Surrogate-model predictions

estimated HSE06 gives lutetium replacing a hafnium atom paired with a manganese atom at an interstitial site in monoclinic HfO2 a fixed-charge binding energy (q = +2) of 0.97 eV.